1. Be3CuSbTe5 (P3221), (10-12) surface, from the bulk band edges: ML-HSE06 hybrid DFT valence band maximum below the vacuum level 5.08 eV
2. strontium metavanadate(10-10) (P-31m), from the bulk band edges: ML-r2SCAN meta-GGA valence band maximum below the vacuum level 7.44 eV
3. MnGeO3 (R-3), (0001) surface, from the bulk band edges: ML-r2SCAN+U valence band maximum below the vacuum level 4.54 eV
4. chromium antimony trisulfide(001) (Pnma), from the bulk band edges: ML-HSE06 hybrid DFT valence band maximum below the vacuum level 5.84 eV
5. CsKW3O10(100) (P-1), from the bulk band edges: ML-HSE06 hybrid DFT valence band maximum below the vacuum level 6.76 eV
6. Ba2GeSe2S2(10-1) (P2_1/m), from the bulk band edges: ML-r2SCAN+rVV10 valence band maximum below the vacuum level 4.46 eV
7. Tl2Y2HfSe6(110) (C2/m), from the bulk band edges: ML-HSE06 hybrid DFT valence band maximum below the vacuum level 5.05 eV
8. alpha-CoC2O4·2H2O(100), from the bulk band edges: ML-HSE06 hybrid DFT valence band maximum below the vacuum level 6.61 eV
9. SrSnSe3(031) (P2_12_12), from the bulk band edges: ML-r2SCAN meta-GGA valence band maximum below the vacuum level 5.68 eV
10. Al3ScO6(21-34) (R-3), from the bulk band edges: ML-r2SCAN meta-GGA valence band maximum below the vacuum level 6.76 eV
11. Cu2GeSe2S(110) (Cmc2_1), from the bulk band edges: ML-HSE06 hybrid DFT valence band maximum below the vacuum level 5.54 eV
12. SrMn2P2 (I4/mmm), (101) surface, from the bulk band edges: ML-HSE06 hybrid DFT valence band maximum below the vacuum level 4.87 eV